# Properties predicted by machine learning for known or invented materials

compound	space group	theory	estimated excess of the optical onset over the energy gap [eV]
ZnMo2O7	P2_1, no. 4	ML-r2SCAN shifted to the HSE06 gap	0.074
BaGdGe4N7	P63mc	ML-r2SCAN shifted to the HSE06 gap	0.348
Cs2Cr2O7	P-1, no. 2	ML-r2SCAN shifted to the HSE06 gap	0.004
C14H14FeN10	P-1, no. 2	ML-r2SCAN+rVV10 shifted to the HSE06 gap	0.038
La3Sc3Zn4O13	Pmn21	ML-r2SCAN+U shifted to the HSE06 gap	0.562
Ca2GaAlO5	Ima2, no. 46	ML-r2SCAN+U shifted to the HSE06 gap	0.662
RbBeBr3	C2/m, no. 12	ML-r2SCAN+rVV10 shifted to the HSE06 gap	0.185
BaLiTl3Br6	P-1	ML-r2SCAN+rVV10 shifted to the HSE06 gap	0.166
Cs3CuO3	P-1	ML-r2SCAN shifted to the HSE06 gap	0.070
Sc9Cd7Sb7Te10	P-421m	ML-r2SCAN+rVV10 shifted to the HSE06 gap	0.467
La4Te3Br6	C2/c, no. 15	ML-r2SCAN+rVV10 shifted to the HSE06 gap	0.183
Ga2SbTe4	P4/nnc, no. 126	ML-r2SCAN+rVV10 shifted to the HSE06 gap	0.275
Fr2IrF6	P-3m1, no. 164	ML-r2SCAN shifted to the HSE06 gap	0.575
C14H12IClO4	C2	ML-r2SCAN+rVV10 shifted to the HSE06 gap	0.053
LiMg2InS4	I-42m	ML-r2SCAN shifted to the HSE06 gap	0.012
In2CrVO6	R3, no. 146	ML-r2SCAN+U shifted to the HSE06 gap	0.264
YLiHfS4	Imma	ML-r2SCAN shifted to the HSE06 gap	0.438
aluminium trichloride (AlCl3)	Im-3, no. 204	ML-r2SCAN shifted to the HSE06 gap	0.270
Cd3BaTe4	I-42m	ML-r2SCAN+rVV10 shifted to the HSE06 gap	0.136
strontium amide (Sr(NH2)2)	P2_1/c, no. 14	ML-r2SCAN shifted to the HSE06 gap	0.154
C14H22Cd2N6Cl12	P-1, no. 2	ML-r2SCAN+rVV10 shifted to the HSE06 gap	0.097
Ba4(BO3)2(SO4)	P2_1/c, no. 14	ML-r2SCAN shifted to the HSE06 gap	0.602
K4InNbO6	C2	ML-r2SCAN shifted to the HSE06 gap	0.244
TlGaSe2	P42/m	ML-r2SCAN+rVV10 shifted to the HSE06 gap	0.509
Ca2CO3	P2_1/m, no. 11	ML-r2SCAN shifted to the HSE06 gap	0.151
Rb2Ge2TiS4	P4_2/mcm, no. 132	ML-r2SCAN shifted to the HSE06 gap	0.114
C10H8I2N2O2Sr	C2/c	ML-r2SCAN+rVV10 shifted to the HSE06 gap	0.093
CoSnTeO6	P-31c, no. 163	ML-r2SCAN+U shifted to the HSE06 gap	0.744
K2MgThTe4	P2/m, no. 10	ML-r2SCAN+rVV10 shifted to the HSE06 gap	0.598
Ba2CeZnS5	Cmc21	ML-r2SCAN+rVV10 shifted to the HSE06 gap	0.251
C8F19AlCl2O2	Cm, no. 8	ML-r2SCAN+rVV10 shifted to the HSE06 gap	0.078
Na3BiPu2S6	C2/m, no. 12	ML-r2SCAN shifted to the HSE06 gap	0.139